Machine-learning estimates, not calculations

monoclinic HfO2 (P21/c), Al on Hf's site next to interstitial Cu
functional: estimated HSE06
remark: shallow levels aren't counted
charge-state transition level (0/2−) under the CBM: 0.54 eV

α-Al₂O₃ (No. 167), Crᵢ-F_O associate
functional: estimated HSE06
binding energy Eb (> 0 is attractive) for (F_O-Crᵢ)× from F_O• + Crᵢ′: 1.31 eV

4H-SiC (P63mc), Pd on Si's site next to interstitial N
functional: estimated HSE06
binding energy Eb (> 0 is attractive) for neutral pair from neutral constituents: 1.52 eV

ZB GaAs, O_As-K_Ga associate
functional: ML-HSE06
remark: shallow levels aren't counted
charge-state transition level (0/1−) referenced to the VBM: 0.3 eV

α-quartz SiO2 (P3221), K on Si's site next to interstitial vanadium (V, which isn't a vacancy)
functional: ML-predicted HSE06
remark: shallow levels aren't counted
charge-state transition level (2−/3−) referenced to the VBM: 7.46 eV

BeO (P63mc), As migration by the vacancy mechanism, wurtzite, on O's site, paired with a vacancy of O, charge +1
functional: surrogate r2SCAN
migration barrier: 4.28 eV

ZrO2 (P21/c), B migration by the interstitial mechanism, monoclinic, charge +1
functional: surrogate r2SCAN
migration barrier: 1.2 eV

wurtzite GaN (P63mc), Be on Ga's site next to Si on N's site
functional: estimated HSE06
binding energy Eb (> 0 is attractive) for (Be_Ga-Si_N)•••• from Be_Ga× + Si_N••• + h⁺: 4.16 eV

rutile TiO2 (P42/mnm), F on O's site next to interstitial C
functional: estimated HSE06
remark: shallow levels aren't counted
charge-state transition level (5+/3+) under the CBM: 1.25 eV

rhombohedral LaAlO₃, P_Al-Mg_Al associate
functional: ML-predicted HSE06
binding energy Eb (> 0 is attractive) for p-type limit, EF = Ev: -0.03 eV

diamond cubic Si, Coᵢ-Ru_Si associate
functional: surrogate HSE06
remark: shallow levels aren't counted
charge-state transition level (2+/1+) under the CBM: 0.93 eV

cubic CaF₂ (No. 225), vacancy-assisted diffusion of substitutional tantalum on calcium sites, fluorite-type, 1+ charge state
functional: ML-predicted r2SCAN
migration barrier: 3.04 eV

zinc-blende SiGe (No. 216), Fᵢ-Pd_Si associate, an ordered alloy
functional: estimated HSE06
binding energy Eb (> 0 is attractive) for neutral pair from neutral constituents: 0.92 eV

c-BAs, Sb_B-Be_B associate
functional: ML-HSE06
binding energy Eb (> 0 is attractive) for neutral pair from neutral constituents: 1.95 eV

monoclinic Ga₂O₃ (No. 12), migration of the nitrogen interstitial, β-phase, 3- charge state
functional: ML-predicted r2SCAN
migration barrier: 1.45 eV

monoclinic InGaZnO₄ (No. 10), V_Zn-Na_In associate, an ordered alloy
functional: ML-predicted HSE06
binding energy Eb (> 0 is attractive) for (Na_In-V_Zn)′′′′ from Na_In′′ + V_Zn′′: -1.31 eV